None of the values below was calculated or measured; each is a machine-learned estimate of what the named method would yield. Some random noise has been added.

Within ML-HSE06, the stepwise interstitial binding energy for the defect in Si (Fd-3m) made by adding C at an interstitial site to the vacancy-centred S3V cluster (remark: all defects neutral) comes to 1.2 eV.
The ML-HSE06 functional places the pair stabilization energy (energy saved by combining two neutral defects into a neutral complex) for the first-neighbour pair formed by one Ga atom in place of a host Ge atom and Fe at an interstitial site in SiGe (F-43m) at 1.3 eV.
With exchange and correlation described by ML-HSE06, the trap binding energy (last interstitial only, all species neutral, positive if trapped) for Sc at an interstitial site bound to a vacant site bordered by four Ge in substitutional positions in silicon is 3.2 eV.
Here the defect-defect binding energy for a single Au atom replacing Si immediately neighbouring O at a site normally held by Si in SiGe (remark: all defects neutral) is given by ML-HSE06 as 1.24 eV.
The entry for a substitutional vanadium atom and a substitutional Si atom side by side in germanium records the ML-HSE06 binding energy (neutral pair relative to its separate neutral parts, positive if bound) as 0.3 eV.
The entry for a single O interstitial held at a monovacancy with four Se substituted in its first shell in Si records the ML-HSE06 interstitial trapping energy (energy before capture minus energy after, neutral charge states throughout) as about 1.02 eV.
According to ML-HSE06, the total association energy (energy released when the vacancy and all dopants come together, all species neutral) for a vacancy whose nearest neighbours include one B and one N in Si equals about 3.5 eV.
For the 1NN complex of a single Cu atom replacing Ge with Ni on the Si sublattice in SiGe, ordered as zinc blende (the real alloy is random), the ML-HSE06 defect-pair binding energy (all species neutral, positive for attraction) is 0.2 eV.
